These calculated values have been blurred a little, so none is exact.

System: the vacancy-nitrogen pair (VO–NO) in wurtzite zinc oxide (P63mc); functional: approximate r2SCAN; transition level above valence band (+2/+1): about 0.1 eV.
Using approximate HSE06, we find that the transition level above valence band (+1/-1) for the germanium-gallium pair (GeAl–GaAl) in wurtzite aluminum nitride is 4.84 eV.
For reference, the approximate r2SCAN transition level above valence band (-1/-2) for Ga on Al's site next to a vacancy of N in wurtzite AlN (P63mc) is about 4.72 eV.
The approximate HSE06 transition level above valence band (+2/+1) for the vacancy-carbon pair (VN–CN) in disilicon dinitride oxide (Cmc21) (remark: C_N–v_N(+1) can rearrange into a lower defect; C_N–v_N can rearrange into a lower defect) is about 0.2 eV.
Method: approximate PBE0; property: transition level above valence band (+1/0); structure: the carbon-aluminum pair (CSi–AlSi) in β-silicon nitride (remark: the host may rearrange around Al_Si–C_Si(+1)); value: 0.14 eV.
In the approximate HSE06 description of the magnesium-carbon pair (MgGa–CN) in wurtzite gallium nitride (P63mc), the transition level above valence band (+4/+2) is 0.95 eV.
In this work, the transition level above valence band (+5/+4) for the chlorine-carbon pair (ClO–CO) in alpha-alumina (remark: C_O–Cl_O(+5) may not be converged; C_O–Cl_O(+4) may not be converged; the host may rearrange around C_O–Cl_O(+4); the host may rearrange around C_O–Cl_O(+5)) at the approximate HSE06 level is 1.2 eV.
For the transition level above valence band (+2/+1) of the vacancy-titanium pair (VO–TiZr) in monoclinic zirconia, approximate HSE06 yields 3.1 eV.
We report the approximate PBE0 transition level above valence band (+6/+4) for F on O's site next to N on O's site in rutile GeO2 (P42/mnm) (remark: F_O–N_O(+6) may not be converged; F_O–N_O(+4) may not be converged; the host may rearrange around F_O–N_O(+6)) as 0.23 eV.
Estimated transition level above valence band (+2/+1) for the zirconium-titanium pair (ZrAl–TiAl) in alpha-alumina (approximate PBE0): 3.71 eV.
The predicted transition level above valence band (+1/-1) for the lanthanum-fluorine pair (LaAl–FO) in corundum (alumina), using approximate PBE0, is about 7.28 eV.
If approximate HSE06 is used for In on Zn's site next to a vacancy of Se in zinc-blende ZnSe (F-43m), the resulting transition level above valence band (+3/+1) is about 0.6 eV.
Result for P on Si's site next to Zn on Si's site in diamond cubic Si (Fd-3m) (remark: at or just beyond a band edge in HSE06), approximate r2SCAN level, transition level above valence band (+1/0): -0.13 eV.
Approximate HSE06 predicts the transition level above valence band (-1/-3) for the fluorine-magnesium pair (F_i–Mg_Si) in 4H-silicon carbide to be about 2.02 eV.
Method: approximate HSE06; property: transition level above valence band (+3/+1); structure: the copper-carbon pair (Cu_i–C_O) in sapphire (alumina) (remark: the host may rearrange around C_O–Cu_i(+3); a level of C_O–Cu_i may be missing); value: about 2.14 eV.
The short answer is that the approximate HSE06 transition level above valence band (+2/0) for Ti on Hf's site next to interstitial O in HfO2 (Pca21) is about 0.8 eV.
The short answer is that the approximate PBE0 transition level above valence band (+1/-1) for the oxygen-fluorine pair (O_i–F_O) in hafnium oxide (Pca21) (remark: the host may rearrange around F_O–O_i(+1); F_O–O_i(-1) has rearranged away from the named sites) is 2.49 eV.
Question: For the manganese-lithium pair (MnGa–LiGa) in wurtzite gallium nitride (P63mc), what is the transition level above valence band (-2/-3) in approximate HSE06? Answer: about 2.78 eV.
